Estimates for ideal, clean interfaces

According to estimated r2SCAN+rVV10, a film of monoclinic Bi<sub>2</sub>O<sub>3</sub> (10-1) on cubic Si (110) has an interfacial work of separation of 0.88 J/m².

According to estimated r2SCAN+rVV10, a film of orthorhombic perovskite YScO<sub>3</sub> (110) on rhombohedral Sr<sub>3</sub>P<sub>2</sub>O<sub>8</sub> (0001) has an interfacial work of separation of 1.51 J/m².

At the estimated r2SCAN+rVV10 level, a film of monoclinic TaSe<sub>3</sub> (001) on cubic Ca<sub>3</sub>SnO (110) (remark: this method failed a lab check: work of separation) shows an interfacial work of separation of 1.38 J/m².

According to estimated r2SCAN+rVV10, a film of tetragonal Pd<sub>4</sub>Se (001) on rhombohedral BiAlO<sub>3</sub> (11-20) (remark: this method failed a lab check: work of separation) has an interfacial work of separation of 1.61 J/m².

According to estimated r2SCAN+rVV10, Fm-3m YB12(110) on Fd-3m PrPt2(110) has an interfacial work of separation of 4.04 J/m².

At the estimated r2SCAN+rVV10 level, Fm-3m Pt(111) on Pnma Ir3Si4(100) shows an interfacial work of separation of 4.4 J/m².

According to estimated r2SCAN+rVV10, a film of hexagonal Cr<sub>2</sub>AlC (0001) on layered hexagonal MgMoN<sub>2</sub> (0001) (remark: this method failed a lab check: work of separation) has an interfacial work of separation of 2.43 J/m².

At the estimated r2SCAN+rVV10 level, a film of hexagonal Zn (0001) on cubic LuRh<sub>2</sub> (111) shows an interfacial work of separation of 3.01 J/m².